Surrogate-model predictions

Task: estimate the ML-estimated r²SCAN+rVV10 result for Pnma SrCO3(100) on Pna21 CdP2(100).
Answer: W_sep 0.47 J m-2

Q: What does ML-estimated r²SCAN+rVV10 give for I4/mcm Mo5Si3(110) on Pbam Y4C5(010)?
A: The W_sep is 3.62 J m-2.

Q: What does ML-estimated r²SCAN+rVV10 give for P63/mmc K3Sb(10-10) on P-3m1 Ac2O3(0001)?
A: The W_sep is 0.35 J m-2.

Task: estimate the ML-estimated r²SCAN+rVV10 result for Fd-3m ScNi2(111) on F-43m InP(110) (remark: this method failed a lab check: work of separation).
Answer: W_sep 2.48 J m-2